Estimates, from a fitted model

Columns: ML-estimated thermal conductivity [W/m·K]; ML-estimated formation enthalpy [eV/atom]
AlSe: 14.3, -0.98
Sr$_{4}$NdB$_{3}$O$_{10}$ (Cm, No. 8): 1.44, -3.23
Ca(NiP2)2: 9.1, -0.67
BiCs$_{2}$F$_{8}$Lu: 0.68, -3.23
Ag$_{0.8}$Cu$_{0.2}$SbTe$_{2}$ (Fm$\bar{3}$m, No. 225): 6.9, -0.12
SrFe2As1.81N0.19: 2.60, -0.61
Sr4GdB3O10: 1.53, -3.25
Sc(KSe)$_{3}$: 1.32, -1.60
Ca0.8Sr0.2F2: 4.26, -4.24
MgSe$_{3}$: 1.57, -0.70
Sn$_{2}$GeO$_{5}$: 3.75, -1.76
Cu$_{0.68}$Ag$_{0.225}$Li$_{0.075}$InTe$_{2}$: 1.46, -0.35
Ba0.94K0.06Fe2As2: 2.49, -0.61
Te0.96Hg0.04: 1.05, 0.00
Cu$_{3}$NbS$_{3.94}$Se$_{0.06}$: 3.84, -0.71
AgBiO$_{2}$: 1.75, -0.85